P63/mmc AlTi4N3(0001) on P63/mmc Pr(0001) | ML-r²SCAN+rVV10 | shortest nearest-neighbor distance across the interface: 2.91 Å
SnSe (111) (Cmcm) deposited on cubic RbBr (100) | ML-r²SCAN+rVV10 | shortest nearest-neighbor distance across the interface: 3.33 Å
hexagonal CaIn₂P₂ (0001) deposited on cubic Ge (110), fit 2 | ML-r²SCAN+rVV10 | shortest nearest-neighbor distance across the interface: 2.60 Å
rhombohedral BaTiO₃ (112̄0) deposited on trigonal SiO₂ (101̄0) | ML-r²SCAN+rVV10 | shortest nearest-neighbor distance across the interface: 1.60 Å
fcc Th (111) deposited on cubic HfO₂ (110) | ML-r²SCAN+rVV10 | shortest nearest-neighbor distance across the interface: 2.34 Å
hexagonal La₁₀Si₈O₃ (101̄0) deposited on tetragonal CuInS₂ (110) | ML-r²SCAN+rVV10 | shortest nearest-neighbor distance across the interface: 2.38 Å
fcc Au (110) deposited on fcc Cu (111), fit 3 | ML-r²SCAN+rVV10 | shortest nearest-neighbor distance across the interface: 2.50 Å
tetragonal SrHBr (001) deposited on trigonal AlPO₄ (101̄0) | ML-r²SCAN+rVV10 | shortest nearest-neighbor distance across the interface: 2.51 Å
I-42d CuGaS2(101) on P42/mnm FeGa3(001), fit 2 | ML-r²SCAN+rVV10 | shortest nearest-neighbor distance across the interface: 2.25 Å
cubic TiRu (110) deposited on tetragonal LaOF (100) | ML-r²SCAN+rVV10 | shortest nearest-neighbor distance across the interface: 1.99 Å
cubic ScPtSb (110) deposited on tetragonal BPO₄ (100) | ML-r²SCAN+rVV10 | shortest nearest-neighbor distance across the interface: 2.12 Å
Fm-3m TiN(100) on Immm Sr2PdO3(001) | ML-r²SCAN+rVV10 | shortest nearest-neighbor distance across the interface: 1.95 Å